At the ML-r2SCAN+U and HSE06 level, triclinic V<sub>6</sub>Fe<sub>4</sub>Cu<sub>3</sub>O<sub>24</sub> (space group P1, no. 1) shows a static relative permittivity of 14.
According to ML-DFT-r2SCAN, monoclinic K<sub>4</sub>TeO<sub>5</sub> (space group C2/c, no. 15) has a static relative permittivity of 8.
At the ML-DFT-HSE06 level, orthorhombic AuYOSe (space group Cmme, no. 67) shows a static relative permittivity of 18.
According to ML-r2SCAN and r2SCAN+rVV10, triclinic ZnTiCs<sub>4</sub>Te<sub>2</sub>S<sub>4</sub> (space group P-1, no. 2) has a static relative permittivity of 8.
According to ML-r2SCAN and HSE06, monoclinic Nb<sub>2</sub>Mg<sub>2</sub>Ca<sub>5</sub>Sr<sub>4</sub>O<sub>17</sub> (space group P2<sub>1</sub>/c, no. 14) has a static relative permittivity of 22.
According to ML-DFT-r2SCAN, orthorhombic TaTiRbO<sub>5</sub> (space group Pnma, no. 62) has a static relative permittivity of 18.
According to ML-DFT-r2SCAN, LiTlZrF6 (space group P-31c) has a static relative permittivity of 11.
At the ML-DFT-PBEsol level, tetragonal Nb<sub>3</sub>TaSc<sub>2</sub>Rb<sub>6</sub>O<sub>16</sub> (space group I4<sub>1</sub>/a, no. 88) shows a static relative permittivity of 36.
At the ML-r2SCAN and r2SCAN+rVV10 level, rhombohedral PbTeSe<sub>3</sub> (space group R3c, no. 161) shows a static relative permittivity of 33.
According to ML-r2SCAN+U and HSE06, monoclinic MnNaCs<sub>2</sub>O<sub>4</sub> (space group P2<sub>1</sub>/m, no. 11) has a static relative permittivity of 8.
At the ML-r2SCAN and r2SCAN+rVV10 level, rhombohedral ZnCd<sub>4</sub>Se<sub>5</sub> (space group R3m, no. 160) shows a static relative permittivity of 10.
According to ML-DFT-HSE06, monoclinic Sn<sub>2</sub>Sc<sub>4</sub>Lu<sub>2</sub>O<sub>13</sub> (space group P2<sub>1</sub>, no. 4) has a static relative permittivity of 17.